Surrogate-model predictions for materials that may not exist (not simulated directly):

magnesium mercury manganese oxide (Mg14HgMnO16) (No. 123) / ML-r2SCAN+U / universal anisotropy factor AU 0.249
Mg2Fe12As7 (P-6) / ML-DFT (r2SCAN) / universal anisotropy factor AU 0.179
intermetallic MnFeRu4Al2 (No. 123) / ML-DFT (r2SCAN) / universal anisotropy factor AU 0.29
Y3Ni2Sn3 (C2/m) / ML-DFT (r2SCAN) / universal anisotropy factor AU 0.59
BiCaO2I (No. 63) / ML-DFT (r2SCAN) / universal anisotropy factor AU 2.28
scandium niobium selenide (Sc10Nb3Se3) (No. 189) / ML-DFT (r2SCAN) / universal anisotropy factor AU 0.159
K2Cr2O7 (P-1) / ML-DFT (r2SCAN) / universal anisotropy factor AU 1.21
intermetallic MgPdZr2 (No. 123) / ML-DFT (r2SCAN) / universal anisotropy factor AU 1.18
intermetallic Hf2Mg9Au (No. 157) / ML-DFT (r2SCAN) / universal anisotropy factor AU 1.29
CaLa2BiO6 (R3) / ML-r2SCAN+U / universal anisotropy factor AU 0.41
Y2Ag2SeS3 (No. 5) / ML-DFT (r2SCAN) / universal anisotropy factor AU 0.36
Al3Co8Sb14O55 (R3) / ML-r2SCAN+U / universal anisotropy factor AU 0.146
AgCu3Sc2Y6Rb4S16 (No. 2) / ML-r2SCAN+rVV10 / universal anisotropy factor AU 0.48
CrBiO5 (C2/c) / ML-r2SCAN+U / universal anisotropy factor AU 6.1
Ta2NbPt3 (Pmma) / ML-DFT (r2SCAN) / universal anisotropy factor AU 0.47
Ni3AgGa3Al (R3) / ML-DFT (r2SCAN) / universal anisotropy factor AU 0.085